Properties predicted by machine learning for known or invented materials:

crystal  symmetry  theory  result
AgCu2Si2  I4/mmm  ML-DFT-r2SCAN  bulk resistivity × electron mean free path 11.9 ×10⁻¹⁶ Ω m²
C18K13AsO  No. 15  ML-r²SCAN+rVV10 shifted to the HSE06 gap  maximum theoretical PV efficiency for a 0.5-micrometer-thick absorber (direct absorption only) 4.9 %